Surrogate-model predictions for possibly hypothetical materials (not simulated directly):

ML-r2SCAN run on hexagonal Mg₆CdBi (space group P6̄m2) finished: electron-phonon resistivity at 300 K = 19 μΩ-cm
ML-r2SCAN run on monoclinic Mn₃Fe₁₃B₆W₂C (space group C2/m) finished: electron-phonon resistivity at 300 K = 74 μΩ-cm
ML-r2SCAN run on orthorhombic Y₄Bi₃S (space group Cmmm) finished: electron-phonon resistivity at 300 K = 34 μΩ-cm
ML-r2SCAN run on ThTaCr2C2 (space group Imma) finished: electron-phonon resistivity at 300 K = 49 μΩ-cm
ML-r2SCAN run on triclinic LuCuSb₂ (space group P1̄) finished: electron-phonon resistivity at 300 K = 30 μΩ-cm
ML-PBEsol run on tetragonal La₄NdSb₄As₂P₂Si₆ (space group I4/mmm) finished: electron-phonon resistivity at 300 K = 28 μΩ-cm
ML-PBEsol+SOC run on hexagonal Hf₅N₃ (space group P6₃/mcm) finished: electron-phonon resistivity at 300 K = 62 μΩ-cm
ML-r2SCAN run on tetragonal ordered Ho₂Ga₀.₅Al₀.₅ (space group I422) finished: electron-phonon resistivity at 300 K = 85 μΩ-cm
ML-r2SCAN run on orthorhombic Fe₄BeGaB₄ (space group Imm2) finished: electron-phonon resistivity at 300 K = 44 μΩ-cm
ML-PBEsol run on tetragonal Ta₂Al (space group I4/mmm) finished: electron-phonon resistivity at 300 K = 20 μΩ-cm
ML-r2SCAN run on rhombohedral SrScS₂ (space group R3̄m) finished: electron-phonon resistivity at 300 K = 30 μΩ-cm
ML-PBEsol+SOC run on Ca2LaIr (space group Cmcm) finished: electron-phonon resistivity at 300 K = 70 μΩ-cm
ML-r2SCAN run on PdZrGa2 (space group P4/mmm) finished: electron-phonon resistivity at 300 K = 19 μΩ-cm
ML-r2SCAN run on trigonal Nb₂B (space group P3̄m1) finished: electron-phonon resistivity at 300 K = 19 μΩ-cm
ML-r2SCAN run on monoclinic Ti₆RuAl (space group C2/m) finished: electron-phonon resistivity at 300 K = 125 μΩ-cm
ML-r2SCAN run on La2YbY6Sn2 (space group P-1) finished: electron-phonon resistivity at 300 K = 164 μΩ-cm